Estimates for ideal, clean interfaces

According to ML-estimated r²SCAN+rVV10, a hexagonal WC(10-10)/hexagonal AuSn(10-10) junction has a work of separation of 1.64 J/m².
At the ML-estimated r²SCAN+rVV10 level, an orthorhombic ScSi(111)/tetragonal Ta$_{2}$Ni(110) junction shows a work of separation of 3.84 J/m².
At the ML-estimated r²SCAN+rVV10 level, a cubic LaPb$_{3}$(111)/hexagonal Co(0001) junction shows a work of separation of 2.5 J/m².
According to ML-estimated r²SCAN+rVV10, a tetragonal Cu$_{2}$CdSiTe$_{4}$(001)/cubic PbTiO$_{3}$(100) junction has a work of separation of 0.57 J/m².
At the ML-estimated r²SCAN+rVV10 level, a trigonal SiTe$_{2}$(01-11)/tetragonal MoSi$_{2}$(101) junction shows a work of separation of 1.56 J/m².
According to ML-estimated r²SCAN+rVV10, a cubic ZrRu(100)/orthorhombic ZrSi$_{2}$(010) junction has a work of separation of 5.24 J/m².
At the ML-estimated r²SCAN+rVV10 level, an orthorhombic WTe$_{2}$(001)/monoclinic HgCdO$_{2}$(100) junction (remark: this method failed a lab check: work of separation) shows a work of separation of 0.42 J/m².
At the ML-estimated r²SCAN+rVV10 level, Pm-3m KMgH3(110) on I-42d CuInSe2(110) shows a work of separation of 0.98 J/m².
According to ML-estimated r²SCAN+rVV10, a hexagonal Ti$_{2}$AlC(0001)/hexagonal Sc$_{5}$Si$_{3}$(0001) junction has a work of separation of 3.63 J/m².
At the ML-estimated r²SCAN+rVV10 level, a cubic GdSb(100)/cubic Co$_{2}$FeAl(100) junction shows a work of separation of 2.64 J/m².
At the ML-estimated r²SCAN+rVV10 level, Cmcm TlI(010) on P4mm BaTiO3(210) shows a work of separation of 0.63 J/m².
At the ML-estimated r²SCAN+rVV10 level, an orthorhombic BaGeO$_{3}$(001)/cubic CuI(110) junction shows a work of separation of 0.4 J/m².
According to ML-estimated r²SCAN+rVV10, a hexagonal GaN(10-10)/orthorhombic ZnSiN$_{2}$(100) junction has a work of separation of 4.28 J/m².
According to ML-estimated r²SCAN+rVV10, a monoclinic LaNbO$_{4}$(22-1)/rhombohedral CdCl$_{2}$(0001) junction has a work of separation of 0.52 J/m².
According to ML-estimated r²SCAN+rVV10, a monoclinic Ta$_{2}$Te$_{3}$(20-1)/hexagonal LaCu$_{2}$(10-11) junction has a work of separation of 1.16 J/m².
At the ML-estimated r²SCAN+rVV10 level, Sc(0001)/CaO(001) (remark: this method failed a lab check: a work of adhesion's change between two substrates) shows a work of separation of 1.07 J/m².